Estimated by a model fitted to DFT

Formula  Theory  Remark  Result
Os(0001) on NbO(110) (niobium monoxide structure)  ML-estimated r2SCAN+rVV10  this method has passed no lab check, and failed one on pairs that react  reversible work per unit area to separate the interface into two free surfaces 4.03 J/m^2
Fm-3m Rb2Se(111) on Fd-3m Ge(100)  ML-estimated r2SCAN+rVV10  -  work per unit area to separate the interface into two free surfaces 0.46 J/m^2
film of PdCu3(110) on Mo3Ge(100)  ML-estimated r2SCAN+rVV10  -  work per unit area to separate the interface into two free surfaces 4.13 J/m^2
P42/mnm MnO2(100) on I4/mmm Bi2O2Se(112)  ML-estimated r2SCAN+rVV10  -  work per unit area to separate the interface into two free surfaces 0.75 J/m^2
P63/m Nb3Se4(11-20) on P63/mmc Tc(10-10)  ML-estimated r2SCAN+rVV10  -  work per unit area to separate the interface into two free surfaces 1.97 J/m^2
film of Fe(110) on Cr5B3(101)  ML-estimated r2SCAN+rVV10  -  work per unit area to separate the interface into two free surfaces 5.41 J/m^2
film of SiS2(010) on rhombohedral LaAlO3(01-12)  ML-estimated r2SCAN+rVV10  -  work per unit area to separate the interface into two free surfaces 0.37 J/m^2
film of Rh2P(100) on Fe(110)  ML-estimated r2SCAN+rVV10  -  work per unit area to separate the interface into two free surfaces 4.91 J/m^2
Ta(110)/La2SiO5(−101) interface  ML-estimated r2SCAN+rVV10  this method failed a lab check: a work of adhesion's change between two substrates  reversible work per unit area to separate the interface into two free surfaces 1.58 J/m^2
film of PdCoO2(01-15) on CaS(100)  ML-estimated r2SCAN+rVV10  this method failed a lab check: work of separation  work per unit area to separate the interface into two free surfaces 1.09 J/m^2
film of Na2S(110) on Ca3SiO(001)  ML-estimated r2SCAN+rVV10  -  work per unit area to separate the interface into two free surfaces 0.76 J/m^2
Na(110)/MgB-ended MgB2(10−14) interface  ML-estimated r2SCAN+rVV10  this method has passed no lab check, and failed one on pairs that react  reversible work per unit area to separate the interface into two free surfaces 1.06 J/m^2